formula & symmetry & theory & hole eff. mass [m0] \\
\hline
W$_2$MoS$_4$Se$_2$ & P$\bar{6}$m2 & ML-r2SCAN+rVV10 & 0.97 \\
V$_2$W$_3$O$_{14}$ & Cm & ML-r2SCAN+U & 3.8 \\
K$_2$ZrSnTe$_4$ & P2/c & ML-r2SCAN+rVV10 & 0.40 \\
KHCO$_3$ (potassium bicarbonate) & P$\bar{3}$ & ML-r2SCAN & 10.1 \\